Approximate values: calculated results with some random noise added.

In the approximate dielectric-dependent hybrid+SOC description of a β-(Al$_x$Ga$_{1-x}$)$_2$O$_3$ (x = 0.125)/β-Al$_{1.25}$In$_{0.5}$Ga$_{0.25}$O$_3$ heterostructure on a ($\bar{2}$01) β-Al$_{1.25}$In$_{0.5}$Ga$_{0.25}$O$_3$ substrate, the conduction-band offset (β-Al$_{1.25}$In$_{0.5}$Ga$_{0.25}$O$_3$ minus β-Al$_{0.25}$Ga$_{1.75}$O$_3$) is about 0.53 eV.
The conduction-band offset (β-Al$_{0.25}$In$_{0.25}$Ga$_{1.5}$O$_3$ minus β-Al$_{0.25}$Ga$_{1.75}$O$_3$) for β-Al0.25Ga1.75O3/β-Al0.25In0.25Ga1.5O3 on β-Ga2O3(001), according to approximate dielectric-dependent hybrid+SOC, is -0.42 eV.
This section concerns a GaAs$_{1-x}$Sb$_x$ (x = 0.5)/In$_{0.25}$Al$_{0.75}$As$_{0.8125}$Sb$_{0.1875}$ heterostructure on a (001) InP substrate, whose conduction-band offset (In$_{0.25}$Al$_{0.75}$As$_{0.8125}$Sb$_{0.1875}$ minus GaAs$_{0.5}$Sb$_{0.5}$) in approximate HSE06+SOC is 0.4 eV.
Applied to SrHfO3/PbHfO3 on LaInO3(001) (remark: this method failed a lab check: barrier for electrons), approximate dielectric-dependent hybrid+SOC gives the conduction-band offset (PbHfO$_3$ minus SrHfO$_3$) as -1.95 eV.
Estimated conduction-band offset (ZnSe minus Zn$_{0.875}$Mg$_{0.125}$Se) for a Zn$_x$Mg$_{1-x}$Se (x = 0.875)/zinc selenide heterostructure on a (001) ZnSe substrate (approximate HSE06+SOC): -0.09 eV.
For the conduction-band offset (PbTiO$_3$ minus KTa$_{0.5}$Sb$_{0.5}$O$_3$) of a KTa$_x$Sb$_{1-x}$O$_3$ (x = 0.5)/lead titanate heterostructure on a (001) KTa$_{0.5}$Sb$_{0.5}$O$_3$ substrate (remark: this method failed a lab check: barrier for electrons), approximate dielectric-dependent hybrid+SOC yields about -0.78 eV.
Our approximate HSE06+SOC estimate of the conduction-band offset (Zn$_{0.875}$Mg$_{0.125}$Se minus Hg$_{0.0625}$Zn$_{0.9375}$Se) for Hg0.0625Zn0.9375Se/Zn0.875Mg0.125Se on GaAs(110) is 0.4 eV.
In this work, the conduction-band offset (AlP minus In$_{0.125}$Al$_{0.3125}$Ga$_{0.5625}$P) for an In$_{0.125}$Al$_{0.3125}$Ga$_{0.5625}$P/aluminum phosphide heterostructure on a (001) AlP substrate at the approximate HSE06+SOC level is -0.6 eV.
